Approximate values: calculated results with some random noise added.

Within approximate r2SCAN with HSE06 band edges, the hole injection barrier for WIr3 on GaN(10-10) (remark: this method failed its lab check) comes to 2.20 eV.
Applied to crystalline Ti3NbN4 on amorphous Al2O3 with 2 O/nm² between them (remark: a learned potential made the glass; doubtful), approximate r2SCAN with HSE06 band edges gives the hole injection barrier as about 3.66 eV.
Within the approximate r2SCAN+rVV10 with HSE06 band edges approximation, the hole injection barrier for a film of δ-NbN (100) on c-BN (100) (remark: this method failed a lab check: a barrier's change between two metals on one substrate) takes the value 1.9 eV.
The approximate r2SCAN with HSE06 band edges data give the hole injection barrier for MoN/AlGaN<sub>2</sub> (10-10) (remark: this method failed its lab check) as 2.36 eV.
Checked the approximate r2SCAN with HSE06 band edges hole injection barrier for HfGe/4H-SiC (000-1) (remark: this method failed its lab check) and got 2.05 eV.
Using approximate r2SCAN+rVV10 with HSE06 band edges, we find that the hole injection barrier for the Ca<sub>2</sub>N/single-layer PtSe<sub>2</sub> contact (remark: the sheet didn't stay whole; this method failed a lab check: a barrier's change between two contacts, against spectra) is 0.95 eV.
Modelling P63/mmc Ti3AlC2(0001) on P-3m1 CaMg2Bi2(0001) (remark: this method failed a lab check: a barrier's change between two metals on one substrate) with approximate r2SCAN+rVV10 with HSE06 band edges, one finds that the hole injection barrier is about 0.50 eV.
The approximate r2SCAN+rVV10 with HSE06 band edges prediction for the hole injection barrier of a film of Pd<sub>2</sub>B (010) on GeSe (100) (remark: this method failed a lab check: a barrier's change between two metals on one substrate) is about 0.9 eV.
When a-Ta<sub>0.6</sub>La<sub>0.4</sub>O<sub>2.1</sub> on Si<sub>3</sub>Ge (remark: a learned potential made the glass; this method failed its lab check) is treated with approximate r2SCAN with hybrid band edges, the valence band offset E<sub>v</sub>(Si<sub>3</sub>Ge) − E<sub>v</sub>(Ta<sub>0.6</sub>La<sub>0.4</sub>O<sub>2.1</sub>) is about 3.26 eV.
The entry for LaZn on c-BN(110) (remark: this method failed its lab check) records the approximate r2SCAN with HSE06 band edges hole injection barrier as about 3.5 eV.
Approximate r2SCAN with HSE06 band edges | TaRh<sub>3</sub>/GaN (0001) (remark: this method failed its lab check) | hole injection barrier | 1.6 eV
Our approximate r2SCAN+rVV10 with HSE06 band edges estimate of the hole injection barrier for a film of TiSi<sub>2</sub> (001) (Fddd) on CsN<sub>3</sub> (110) (remark: this method failed a lab check: a barrier's change between two metals on one substrate) is about 3.09 eV.
Question: For the Ti (10-11)/single-layer MoSSe (S side down) contact (remark: the sheet didn't stay whole; this method failed a lab check: a barrier's change between two contacts, against spectra), what is the hole injection barrier in approximate r2SCAN+rVV10 with HSE06 band edges? Answer: 1.01 eV.
For P-421c Pd4Se(001) on I23 Bi12GeO20(100) (remark: this method failed a lab check: a barrier's change between two metals on one substrate), approximate r2SCAN+rVV10 with HSE06 band edges gives the hole injection barrier as about 1.91 eV.
Q: What is the approximate r2SCAN with HSE06 band edges hole injection barrier for PtSn<sub>2</sub>/AlN (10-10) (remark: this method failed its lab check)? A: 3.31 eV.
This section concerns TaN/AlGaN<sub>2</sub> (0001) (remark: this method failed its lab check), whose hole injection barrier in approximate r2SCAN with HSE06 band edges is 2.88 eV.
Method: approximate r2SCAN with hybrid band edges; property: valence band offset E<sub>v</sub>(InGaAs<sub>2</sub>) − E<sub>v</sub>(Si<sub>0.8</sub>Hf<sub>0.2</sub>O<sub>2</sub>); structure: a-Si<sub>0.8</sub>Hf<sub>0.2</sub>O<sub>2</sub> on InGaAs<sub>2</sub> (remark: a learned potential made the glass; this method failed its lab check); value: about 4.00 eV.
What does approximate r2SCAN with HSE06 band edges give for the hole injection barrier of crystalline Mo<sub>3</sub>Ti deposited on a-ZrO<sub>2</sub> (remark: a learned potential made the glass; doubtful)? 3.77 eV.
